C$_{4}$H$_{16}$Br$_{6}$N$_{2}$Be in Pnnm, orthorhombic; ML-r²SCAN+rVV10; average electron effective mass: 1.11 m₀
BeSi(AsO4)2 in P-4; ML-DFT (r2SCAN); average electron effective mass: 0.62 m₀
AsGe$_{13}$H$_{19}$O$_{7}$ in P2$_{1}$, monoclinic; ML-r²SCAN+rVV10; average electron effective mass: 1.86 m₀
FeSnBr6 in C2/c; ML-r²SCAN+U+rVV10; average electron effective mass: 0.90 m₀
Mn$_{2}$O$_{6}$Pt in P321, trigonal; ML-r²SCAN+U; average electron effective mass: 1.60 m₀
Nb$_{2}$O$_{8}$S in C2/m, monoclinic; ML-DFT (r2SCAN); average electron effective mass: 1.06 m₀
As$_{2}$S$_{2}$Te in Cc, monoclinic; ML-r²SCAN, without spin-orbit coupling, over all directions; average electron effective mass: 0.49 m₀
BaO$_{5}$Ti$_{2}$ in Cmce, orthorhombic; ML-r²SCAN, over all directions; average electron effective mass: 1.49 m₀